Output of a DFT surrogate for known or invented materials

Compound & Symmetry & Theory & Resistivity times mean free path [×10⁻¹⁶ Ω m²] \\
\hline
Au13 Cu1 Ge1 Tm3 & Pbcn, No. 60 & ML-r²SCAN & 18.7 \\
Ba1 La1 Se1 Te1 & R3m, No. 160 & ML-r²SCAN+rVV10 & 23.6 \\
Ca21Al6Bi3O4 & P21/m & ML-r²SCAN & 106 \\
Au3 Fe1 Zn3 & R$\bar{3}$, No. 148 & ML-r²SCAN & 20.4 \\